A fitted model's guesses for possibly hypothetical materials (not calculations):

compound; symmetry; method; remark; result
KAuTl; Pnma; ML-DFT (r2SCAN); -; bulk over shear modulus 2.88
CuAg2Pd2Pt3; Immm; ML-DFT (r2SCAN); -; cohesive energy 4.44 eV/atom
rhombohedral RbErS2(0001)/HfO2(010) [Pbca] heterostructure; -; ML-r2SCAN+rVV10 with HSE06 band edges; 4f levels left out; conduction offset (film less substrate) 2.41 eV
C4H10O2FeN2; C2/c; ML-r2SCAN+rVV10; -; magnetisation 0.028 T